Learned estimates of DFT results for possibly hypothetical materials (not first-principles results).

Y11Ti4Hg9 (Cmmm), neutral Y vacancy, Y-rich by ML-DFT (r2SCAN) -> energy of formation 1.68 eV
orthorhombic ordered HfGe₁.₅Si₀.₅ (C222₁), neutral Vac_Si, Si-rich by ML-DFT (r2SCAN) -> energy of formation 1.76 eV
Ti8Au2C3N3 (P-3m1), neutral N vacancy, N-rich by ML-DFT (r2SCAN) -> energy of formation 3.66 eV
wadeite-type Rb₂SnSi₃O₉, neutral Vac_Rb, Rb-rich by ML-DFT (r2SCAN) -> energy of formation 5.76 eV
monoclinic La₃GeN (P2), neutral Vac_N, N-rich by ML-DFT (r2SCAN) -> energy of formation 3.55 eV
tetragonal LiGa₂AsS₂ (I4̄m2), neutral Vac_As, As-rich by ML-DFT (r2SCAN) -> energy of formation 3.62 eV
Ra2PaN3 (C2/m), neutral N vacancy, N-rich by ML-DFT (r2SCAN) -> energy of formation 2.60 eV
orthorhombic CaYCu₂Si₄ (Amm2), neutral Vac_Ca, Ca-rich by ML-DFT (r2SCAN) -> energy of formation 3.32 eV
Sr3MoO6 (P1), neutral O vacancy, O-rich by ML-hybrid DFT (HSE06) -> energy of formation 4.49 eV
LaCoGa (Pnma), neutral Co vacancy, Co-rich by ML-DFT (r2SCAN) -> energy of formation 0.28 eV
rhombohedral CaMgSe₂ (R3̄m), neutral Vac_Se, Se-rich by ML-r2SCAN+rVV10 -> energy of formation 4.89 eV
monoclinic VO₂ (P2₁/c), neutral Va_O, O-rich by ML-DFT (r2SCAN) -> energy of formation 3.13 eV
Cs7O2Te (I4/mmm), neutral O vacancy, O-rich by ML-DFT (r2SCAN) -> energy of formation 3.25 eV
orthorhombic VMo₅Rh₆ (Immm), neutral Va_Rh, Rh-rich by ML-DFT-PBEsol -> energy of formation 3.16 eV
orthorhombic CoGeO₃ (Pbca), neutral Vac_O, O-rich by ML-DFT (r2SCAN) -> energy of formation 3.51 eV
orthorhombic LuNpON (Pmma), neutral Vac_Lu, Lu-rich by ML-DFT (r2SCAN) -> energy of formation 3.24 eV
orthorhombic NbMoSe₄ (Pmmn), neutral Vac_Se, Se-rich by ML-r2SCAN+rVV10 -> energy of formation 2.60 eV
Be2Al2O5 (C2221), neutral Al vacancy, Al-rich by ML-DFT (r2SCAN) -> energy of formation 12.75 eV
monoclinic Ga₂Se₃ (Cc), neutral Vac_Se, Se-rich by ML-r2SCAN+D4 -> energy of formation 1.71 eV
RbSnBiTe3 (P3m1), neutral Te vacancy, Te-rich by ML-r2SCAN+rVV10 -> energy of formation 2.08 eV
monoclinic Ca₂As₂O₇ (C2), neutral Vac_O, O-rich by ML-DFT (r2SCAN) -> energy of formation 2.05 eV
monoclinic Zn₈CrCd₂InTe₁₂ (P2₁/m), neutral Vac_Cr, Cr-rich by ML-DFT (r2SCAN) -> energy of formation 0.38 eV
orthorhombic Cs₂PbZnO₄ (Ccce), neutral Vac_O, O-rich by ML-DFT (r2SCAN) -> energy of formation 1.59 eV
Sm2O3 (Ia-3), neutral O vacancy, O-rich by ML-r2SCAN+U -> energy of formation 6.87 eV